Machine-learning estimates, not calculations

When migration of interstitial Co in BN [P63/mmc] (hexagonal, charge +1) is calculated with estimated r2SCAN, the diffusion barrier is 0.18 eV.
We ran ML-predicted HSE06 on P on the O sublattice with a single Ni interstitial as its nearest neighbour in polar orthorhombic HfO2 [Pca21] and found that its complex binding energy, P_O(+1) + Ni_i(+2) → P_O–Ni_i(+3) is 0.82 eV.
We ran ML-estimated HSE06 on the Co_i-O_i pair in C-type Y2O3 and found that its binding energy of the complex formed via Co_i(+2) + O_i(-2) → Co_i–O_i(0) is 1.53 eV.
We ran ML-estimated HSE06 on a complex of substitutional Lu on the Zr sublattice and substitutional Sr on the Zr sublattice in monoclinic ZrO2 [P21/c] and found that its charge-neutral pair binding energy is 0.79 eV.
When the B_Ga-Mn_Ga pair in β-Ga2O3 is calculated with ML-estimated HSE06, the binding energy evaluated at mid-gap is 0.17 eV.
We ran estimated HSE06 on a complex of As substituting for O and Sn substituting for La in hexagonal La2O3 (remark: shallow levels aren't counted) and found that its transition level above valence band (+8/+6) is 0.71 eV.
We ran estimated HSE06 on Mg on the Ga site paired with a Mn interstitial in zinc-blende GaP and found that its pair binding energy for a Fermi level at mid-gap is 0.7 eV.
When the Ti_Ga substitutional defect with substitutional F on the As site as its nearest neighbour in In0.5Ga0.5As, with In and Ga in alternate (001) planes (the real alloy is mostly random) is calculated with estimated HSE06, the binding energy at E_F = mid-gap is 0.17 eV.
We ran surrogate HSE06 on the first-neighbour pair formed by the Nb-on-Si substitution and a single Na interstitial in β-Si3N4 [P63/m] (remark: shallow levels aren't counted) and found that its ε(0/-2) referenced to the valence band edge is 4.8 eV.
When a complex of Al replacing a Zn atom and an extra, interstitial Na atom in zinc-blende ZnS is calculated with ML-predicted HSE06, the binding energy for Al_Zn(+1) + Na_i(+1) → Al_Zn–Na_i(+2) is -0.45 eV.
We ran ML-estimated HSE06 on the Ca_Zr-Ga_Hf complex in Hf0.5Zr0.5O2 in hafnia's polar orthorhombic form, with Hf and Zr in alternate (001) planes (remark: shallow levels aren't counted) and found that its transition level above valence band (-1/-3) is 1.62 eV.
When the nearest-neighbour pair of substitutional Ba on the Zn site and the Ba-on-Zn substitution in wurtzite ZnO is calculated with surrogate HSE06, the stabilization energy of the pair in Ba_Zn(0) + Ba_Zn(0) → Ba_Zn–Ba_Zn(0) is 0.09 eV.
When the nearest-neighbour pair of P occupying one O site and a single H interstitial in InGaZnO4 [P2/m] (an ordered alloy) is calculated with surrogate HSE06, the binding energy for P_O(+1) + H_i(+1) → P_O–H_i(+2) is 0.03 eV.
We ran estimated HSE06 on a complex of F in place of one O atom and S on the O site in θ-Al2O3 and found that its binding energy with pair and constituents neutral is 0.47 eV.
We ran ML-predicted HSE06 on a nearest-neighbor pair of a Ce interstitial and P at a Ce site in fluorite CeO2 and found that its binding energy of the neutral pair is 3.23 eV.
When vacancy-mediated Zr_B (V_B partner) carrying total charge -4 in BAs (zinc-blende) is calculated with ML-estimated r2SCAN, the migration enthalpy is 3.77 eV.
When Cu interstitial carrying total charge -1 in α-quartz SiO2 is calculated with estimated r2SCAN, the migration barrier is 0.21 eV.
When a vacancy on the As sublattice paired with the Ni_i defect at nearest-neighbour distance in zinc-blende GaAs [F-43m] is calculated with estimated HSE06, the binding energy (attraction positive) for v_As(+1) + Ni_i(0) → v_As–Ni_i(+1) is 0.98 eV.
We ran ML-HSE06 on a carbon interstitial beside platinum substituting for carbon in 4H-SiC and found that its pair binding energy (Pt_C(-1) + C_i(-1) → Pt_C–C_i(-2)) is 2.16 eV.
When migration of interstitial Au in Cu2O [Pn-3m] (cuprite, charge +1) is calculated with ML-HSE06, the migration barrier is 0.5 eV.
When tantalum at a beryllium site next to a vacancy on the beryllium site in wurtzite BeO [P63mc] is calculated with ML-HSE06 (remark: shallow levels aren't counted), the location of ε(+3/+2) above the valence band edge is 0.04 eV.
We ran ML-estimated HSE06 on migration of interstitial Re in SiGe [F-43m] (ordered zinc-blende, charge 0) and found that its migration barrier is 1.44 eV.
We ran estimated HSE06 on Ti on Si's site next to interstitial Ni in HfSiO4 [I41/amd] and found that its binding energy associated with Ti_Si(-1) + Ni_i(-1) → Ti_Si–Ni_i(-2) is 0.81 eV.
When Se at an interstitial site directly beside an empty W lattice site in 2H-WSe2 [P63/mmc] is calculated with ML-estimated HSE06, the stabilization energy of the pair in v_W(0) + Se_i(0) + h⁺ → v_W–Se_i(+1) is 0.95 eV.
We ran ML-estimated HSE06 on the Ca_Zn-F_Se pair in zinc-blende ZnSe [F-43m] (remark: shallow levels aren't counted) and found that its +1/-1 ionization level above the VBM is 2.22 eV.
When N on the Co site paired with a Co vacancy in Co [P63/mmc] (hcp) is calculated with surrogate r2SCAN, the long-range migration barrier is 0.95 eV.
When Be on W's site next to F on S's site in bulk 2H-WS2 is calculated with ML-estimated HSE06, the neutral-state association energy is 2.09 eV.
When Be on Ca's site next to Sc on Ca's site in fluorite CaF2 is calculated with ML-HSE06 (remark: shallow levels aren't counted), the ε(+2/+1) above the valence band maximum is 0.94 eV.
We ran ML-predicted HSE06 on a complex of a Ge atom occupying a Ti site and interstitial Mn in rutile TiO2 [P42/mnm] (remark: shallow levels aren't counted) and found that its ε(+1/0) referenced to the valence band edge is 2.84 eV.
When the N interstitial as a nearest neighbour of one Cl atom in place of a host N atom in wurtzite GaN [P63mc] is calculated with surrogate HSE06 (remark: shallow levels aren't counted), the thermodynamic +3/+1 level above the valence band is 0.26 eV.
We ran estimated r2SCAN on substitutional Li on the Ni sublattice diffusing with a Ni vacancy in Ni (fcc) and found that its kinetic barrier to long-range diffusion is 1.1 eV.
We ran estimated HSE06 on substitutional S on the Ge sublattice next to an O atom at an interstitial site in germanium (remark: shallow levels aren't counted) and found that its transition level above valence band (+1/0) is 0.3 eV.